## orthorhombic Ga₂S₃ (C222), Ga self-interstitial (Gaᵢ)
ML-r2SCAN+rVV10 with HSE06 band edges results
remark: further charges may be stable
transition level below conduction band (+1/0): 0.60 eV

## trigonal BaMg₂Bi₂ (P3̄m1), Co incorporated on the Mg sublattice (Co_Mg)
ML-r2SCAN+rVV10 with HSE06 band edges results
remark: further charges may be stable
transition level below conduction band (+1/0): 1.19 eV

## tetragonal Ga₂AlSb₃ (I4̄m2), Sb on the Ga site (Sb_Ga)
ML-r2SCAN+rVV10 with HSE06 band edges results
remark: further charges may be stable
transition level below conduction band (+1/0): 0.37 eV

## trigonal CsFeMo₂O₈ (P3̄m1), O self-interstitial (Oᵢ)
ML-DFT-HSE06 results
remark: further charges may be stable
transition level below conduction band (+1/0): 2.68 eV

## orthorhombic HfP₂S₆ (Fdd2), As incorporated on the S sublattice (As_S)
ML-r2SCAN+rVV10 with HSE06 band edges results
remark: further charges may be stable
transition level below conduction band (+1/0): 2.35 eV

## tetragonal MgCdSn₂As₄ (I4̄), As vacancy defect (Vac_As)
ML-DD-RSH-CAM results
remark: further charges may be stable
transition level below conduction band (+1/0): 0.37 eV

## B4Al2O9 (P21/c), Cr on Al's site
ML-r2SCAN with HSE06 band edges results
remark: further charges may be stable
transition level below conduction band (+1/0): 6.06 eV

## TeO3 (R-3c), I on Te's site
ML-r2SCAN with HSE06 band edges results
remark: further charges may be stable
transition level below conduction band (+1/0): 1.20 eV

## Nd10S19 (P42/n), Br on S's site
ML-DFT-HSE06 results
remark: further charges may be stable; 4f levels left out
transition level below conduction band (+1/0): 0.03 eV

## triclinic Sr₄HfN₄ (P1̄), Ni incorporated on the Sr sublattice (Ni_Sr)
ML-DFT-HSE06 results
remark: further charges may be stable
transition level below conduction band (+1/0): 1.46 eV

## tetragonal Cd₄ZnO₅ (I4̄), interstitial Li (Liᵢ)
ML-DFT-HSE06 results
remark: further charges may be stable
transition level below conduction band (+1/0): 0.03 eV

## cubic Cd₃ZnTe₄ (P4̄3m), Tb incorporated on the Cd sublattice (Tb_Cd)
ML-r2SCAN+rVV10 with HSE06 band edges results
remark: further charges may be stable; 4f levels left out
transition level below conduction band (+1/0): 0.00 eV

## cubic IrSbSe (P2₁3), As incorporated on the Se sublattice (As_Se)
ML-DD-RSH-CAM results
remark: further charges may be stable
transition level below conduction band (+1/0): 1.76 eV

## rhombohedral Sr₆CaZr(BO₃)₆ (R3̄), C incorporated on the O sublattice (C_O)
ML-DFT-HSE06 results
remark: further charges may be stable
transition level below conduction band (+1/0): 3.37 eV

## tetragonal Zn₂SnSe₄ (I4̄), vanadium incorporated on the Zn sublattice
ML-r2SCAN+rVV10 with HSE06 band edges results
remark: further charges may be stable
transition level below conduction band (+1/0): 0.64 eV

## orthorhombic Rb₂ZnH₄ (Pnma), Nd incorporated on the Zn sublattice (Nd_Zn)
ML-DFT-HSE06 results
remark: further charges may be stable; 4f levels left out
transition level below conduction band (+1/0): 1.59 eV

## orthorhombic Ca₂Al₂Hf₂O₉ (Pbcn), Si incorporated on the Al sublattice (Si_Al)
ML-r2SCAN with HSE06 band edges results
remark: further charges may be stable
transition level below conduction band (+1/0): 1.03 eV

## tetragonal LaVO₄ (I4₁/a), interstitial H (Hᵢ)
ML-DFT-HSE06 results
remark: further charges may be stable
transition level below conduction band (+1/0): 1.67 eV

## orthorhombic TeCa₆O₈ (Imm2), O vacancy defect (Vac_O)
ML-DD-RSH-CAM results
remark: further charges may be stable
transition level below conduction band (+1/0): 2.29 eV

## NASICON-type NaHf₂(AsO₄)₃, Mo incorporated on the As sublattice (Mo_As)
ML-DFT-HSE06 results
remark: further charges may be stable
transition level below conduction band (+1/0): 2.22 eV

## triclinic K₂GeSe₃ (P1̄), Br incorporated on the Se sublattice (Br_Se)
ML-r2SCAN+rVV10 with HSE06 band edges results
remark: further charges may be stable
transition level below conduction band (+1/0): 1.15 eV

## monoclinic Li₃SbO₄ (P2/c), Li on the Sb site (Li_Sb)
ML-DD-RSH-CAM results
remark: further charges may be stable
transition level below conduction band (+1/0): 4.51 eV

## cubic BeIn₂S₄ (Fd3̄m), S on the Be site (S_Be)
ML-DD-RSH-CAM results
remark: further charges may be stable
transition level below conduction band (+1/0): 1.72 eV

## PtS (P42/m), interstitial Cu
ML-DFT-HSE06 results
remark: further charges may be stable
transition level below conduction band (+1/0): 0.03 eV